Surrogate-model predictions

Q: What does ML-estimated r2SCAN+rVV10 give for Fm-3m Cu(100) on Pm-3m BaSnO3(100) (remark: this method failed a lab check: work of separation)?
A: The work of separation is 1.85 J/m².

Q: What does ML-estimated r2SCAN+rVV10 give for hexagonal NbAu2(11-20) grown on antifluorite Na2O(110) (remark: this method failed a lab check: work of separation)?
A: The work of separation is 1.8 J/m².

Q: What does ML-estimated r2SCAN+rVV10 give for orthorhombic Ru2Si(001) grown on double perovskite Ca3WO6(010) (remark: this method failed a lab check: work of separation)?
A: The work of separation is 1.84 J/m².

Q: What does ML-estimated r2SCAN+rVV10 give for β′-TaRu(111) grown on monoclinic Y2Si2O7(110) (remark: this method failed a lab check: work of separation)?
A: The work of separation is 1.86 J/m².

Task: estimate the ML-estimated r2SCAN+rVV10 result for the FeSi-structured RhSi(001)/Sc(0001) interface (remark: this method has passed no lab check, and failed one on pairs that react).
Answer: work of separation 3.75 J/m²

Task: estimate the ML-estimated r2SCAN+rVV10 result for tetragonal Zr3Si(110) grown on cubic ZrRh3(110).
Answer: work of separation 5.47 J/m²

Q: What does ML-estimated r2SCAN+rVV10 give for cubic BaNbO3(110) grown on fcc Au(111)?
A: The work of separation is 1.28 J/m².

Task: estimate the ML-estimated r2SCAN+rVV10 result for L10 MnPt(001) grown on tetragonal Ta2Si(101).
Answer: work of separation 4.03 J/m²